Approximate values: calculated results with some random noise added.

With the approximate r2SCAN+rVV10 with HSE06 band edges functional, the hole barrier from the lower sheet into the upper for the 2D heterostructure ZrS2/ZrSSe (remark: this method failed a lab check: barrier for holes) works out to 0.43 eV.
Here the hole barrier from the first layer into the second for KNb0.75Sb0.25O3/SrHfO3 on PrScO3(001) is given by approximate dielectric-dependent hybrid+SOC as 0.37 eV.
For the transition level above valence band (0/-1) for an As-for-Si substitution next to a missing C atom in 4H-silicon carbide (P6_3mc), the approximate r2SCAN value is about 2.00 eV.
Applied to Ti0.9Sn0.1O1.71N0.19 deposited on GaN (remark: a learned potential made the glass; this method failed a lab check: barrier for electrons), approximate r2SCAN with hybrid band edges gives the electron barrier as about 0.4 eV.
At the approximate r2SCAN level, the segregation energy (from the interior of Al0.25Ga0.75N) for H_i at the Al0.25Ga0.75N/GaN(0001) heterointerface (2.85×10¹⁴ per cm²) is about 0.09 eV.
Note that the approximate r2SCAN+rVV10 with HSE06 band edges electron barrier from the lower sheet into the upper for the 2D heterostructure ZrS2/SnSe (remark: unreliable, as it has next to no gap) is -1.7 eV.
At the approximate r2SCAN level, the migration barrier (in all three dimensions) for diffusion of the Pd_Zr-v_Zr complex in zirconium nitride (ZrN) (Fm-3m, rock-salt) is 2.98 eV.
Our approximate HSE06 estimate of the migration barrier (along [0 0 1]) for diffusion of the N_O-v_O complex in hafnia (HfO2) (Pca2_1, polar orthorhombic, 1- charge state) (remark: The program warned of excitonic_instability at the lowest form or on the highest hop, so an electronic state may not be the lowest; At the highest saddle the closed shell isn't the lowest electronic state; If the spin changes on the way, to 2 unpaired electrons, the barrier in HSE06 could be as low as 3.03 eV) is about 3.24 eV.
At the approximate r2SCAN level, the free energy of segregation to grain boundaries for the Cu impurity in Co at T = 650 K is about -0.13 eV.
Estimated energy relative to the main interface site (as an interstitial, in the interior of Al0.25Ga0.75N) for Cu_i at the Al0.25Ga0.75N/GaN(0001) heterointerface (2.85×10¹⁴ per cm²) (approximate r2SCAN): 0.0 eV.
Note that the approximate HSE06+SOC electron barrier from the first layer into the second for GaAs0.75P0.25/Si0.125Ge0.875 on Ge(110) (remark: this method failed a lab check: barrier for electrons) is -0.03 eV.
Density functional theory with approximate HSE06 puts the transition level below conduction band (+1/0) for a B-for-Si substitution next to a missing Si atom in zinc-blende SiGe (an ordered alloy) (remark: B_Si–v_Si(+1) can rearrange into a lower defect; B_Si–v_Si can rearrange into a lower defect) at about 1.34 eV.
